Values estimated by a neural network for known or invented materials (not first-principles results):

With ML-HSE06, we obtain for Li3MgGa3Ge3O13 (space group R3) a refractive index of 1.7. With ML-r2SCAN and PBEsol+U, we obtain for CeCa2H7 (space group P4_12_12) a refractive index of 2.4. With ML-HSE06, we obtain for Cd2SnSe3S (space group P2_12_12_1) a refractive index of 2.5. With ML-HSE06, we obtain for ScAlPbO5 (space group Pnma) a refractive index of 2.0. With ML-r2SCANh, of the electrons alone, at long wavelengths, we obtain for Bi2TeO6 (space group P321) a refractive index of 2.2. Calculations on Na2HgF4 (space group I4_1/amd) with ML-r2SCAN and r2SCAN+rVV10 yield a refractive index of 1.52. With ML-HSE06, we obtain for Sr13Ca4Cl18O8 (space group R3) a refractive index of 1.7. Calculations on MgBiFeWO6 (space group P1) with ML-HSE06 yield a refractive index of 2.3. With ML-r2SCAN and r2SCAN+rVV10, we obtain for (NH4)2SO4 (space group R3m) a refractive index of 1.53. Calculations on Na2In2B2P4O16(OH)2 (space group P-1) with ML-r²SCAN yield a refractive index of 1.62. Calculations on Gd2Si2O7 (space group P4_12_12) with ML-HSE06 yield a refractive index of 1.8. Calculations on Pr2HfO5 (space group P4/mmm) with ML-HSE06 yield a refractive index of 1.9. With ML-HSE06, we obtain for La3MnTlS7 (space group P63) a refractive index of 2.6. With ML-r²SCAN, we obtain for Pr7Zn7Ge5As7O13 (space group R-3m) a refractive index of 3.0. Calculations on TeS2 (space group P2_1) with ML-HSE06 yield a refractive index of 2.7. Calculations on BaRaV2O7 (space group Pnma) with ML-r²SCAN yield a refractive index of 1.9. Calculations on Zn2Si5O12 (space group P2_1) with ML-HSE06 yield a refractive index of 1.53. Calculations on ZnAs2 (space group P4_32_12) with ML-HSE06 yield a refractive index of 3.2. Calculations on Sr6Ca7Ti9Cd2O33 (space group Cc) with ML-HSE06 yield a refractive index of 2.1. Calculations on BaC6ON8 (space group Imm2) with ML-HSE06 yield a refractive index of 1.64. With ML-HSE06, we obtain for FeCr(N2O7)2 (space group P1) a refractive index of 1.7. Calculations on Ca3Ge2O7 (space group P21/c) with ML-r²SCAN yield a refractive index of 1.7. Calculations on Ba6TeSe5 (space group P21) with ML-HSE06 yield a refractive index of 2.2. With ML-HSE06, we obtain for AuAsSe2 (space group P4_2/m) a refractive index of 2.7.